Machine-learning estimates, not calculations

Calculations on B on Si's site next to Ga on O's site in α-quartz SiO2 with estimated HSE06 (remark: shallow levels aren't counted) yield a 0/-1 charge-state transition energy above the VBM of 5.44 eV. Calculations on B on Si's site next to interstitial K in 4H-SiC (P63mc) with surrogate HSE06 yield a neutral-state association energy of 3.78 eV. Calculations on the Ti_Al-H_i pair in wurtzite AlN with ML-HSE06 yield an energy lowering upon pairing, Ti_Al(+1) + H_i(-1) → Ti_Al–H_i(0) of 1.43 eV. Calculations on a complex of a C atom occupying a Zr site and a La_Zr substitution in monoclinic ZrO2 with ML-predicted HSE06 (remark: shallow levels aren't counted) yield a transition level above valence band (+1/0) of 0.8 eV. With ML-estimated HSE06, we obtain for Ti on Ga's site next to interstitial C in beta-Ga2O3 (C2/m) (remark: shallow levels aren't counted) a thermodynamic charge transition level (+1/0) from the valence band of 3.53 eV. With ML-estimated HSE06, we obtain for the Ti_Sn-Fe_i pair in rutile SnO2 a pair binding energy for a Fermi level at the conduction band's bottom of 0.27 eV. Calculations on the Mo_Ga-Be_i pair in wurtzite GaN (P63mc) with surrogate HSE06 (remark: shallow levels aren't counted) yield a ε(+1/0) referenced to the valence band edge of 3.13 eV. With estimated HSE06, we obtain for Sr in place of one Hf atom next to Y replacing a Hf atom in hafnon (HfSiO4) a complex binding energy for total charge -1 of 0.08 eV. Calculations on the F_i-K_i complex in diamond (C) with estimated HSE06 yield a neutral complex dissociation energy of 6.9 eV. With ML-estimated HSE06, we obtain for sulfur at an oxygen site beside nitrogen in place of one oxygen atom in litharge-type SnO (remark: shallow levels aren't counted) a transition level above valence band (0/-1) of 0.25 eV. With ML-HSE06, we obtain for the Be_Al substitutional defect next to the Br_O substitutional defect in α-Al2O3 a defect-pair binding energy for Be_Al(0) + Br_O(+1) → Be_Al–Br_O(+1) of 1.43 eV. Calculations on one Nb atom in place of a host In atom and a single Ag atom replacing In on neighbouring sites in bixbyite In2O3 (Ia-3) with estimated HSE06 (remark: shallow levels aren't counted) yield a location of ε(+2/+1) above the valence band edge of 0.43 eV. With ML-estimated r2SCAN, we obtain for vacancy-mediated N_Al (V_Al partner) in fcc Al a long-range migration barrier of 1.42 eV. Calculations on Sr_i(+2) in HfO2 (P21/c) (monoclinic) with ML-r2SCAN yield an energy barrier for diffusion (excluding formation) of 2.39 eV. With ML-HSE06, we obtain for a Co_i interstitial beside a Sb_Y substitution in C-type Y2O3 an energy gain upon Sb_Y(+2) + Co_i(+3) → Sb_Y–Co_i(+5) of -1.38 eV. With ML-predicted r2SCAN, we obtain for the -2 state of C on interstitial sites in GeO2 (P42/mnm) (rutile) a kinetic barrier to long-range diffusion of 1.6 eV. With ML-predicted HSE06, we obtain for the Br_O-Na_Hf complex in HfZrO4 (Pc) (an ordered alloy) (remark: shallow levels aren't counted) a 0/-2 ionization level above the VBM of 1.71 eV. With surrogate HSE06, we obtain for Mg on Zr's site next to interstitial Si in zircon, ZrSiO4 a binding energy associated with Mg_Zr(-2) + Si_i(+4) → Mg_Zr–Si_i(+2) of 4.21 eV. Calculations on interstitial Fe next to interstitial O in 2H-WSe2 with ML-predicted HSE06 (remark: shallow levels aren't counted) yield a +1/0 level below the conduction band minimum of 0.87 eV. Calculations on C on the Ca sublattice next to an extra Be atom between lattice sites in fluorite CaF2 with estimated HSE06 yield a pair binding energy at total charge -4 of 3.48 eV. With ML-HSE06, we obtain for the first-neighbour pair formed by Ag occupying one Zn site and substitutional Be on the Zn site in wurtzite ZnO (P63mc) a binding energy (positive if they attract) (Ag_Zn(0) + Be_Zn(0) → Ag_Zn–Be_Zn(0)) of 0.32 eV. With ML-predicted HSE06, we obtain for As on N's site next to C on Si's site in β-Si3N4 (remark: shallow levels aren't counted) a position of the 0/-1 level above the VBM of 3.91 eV. Calculations on Ru interstitial with charge 0 in Ge (Fd-3m) (diamond-cubic) with estimated r2SCAN yield a migration barrier of 0.71 eV. Calculations on Zr substituting Ga and migrating via a Ga vacancy in the +1 charge state in zinc-blende GaSb with ML-HSE06 yield a hopping barrier for long-range diffusion of 1.96 eV.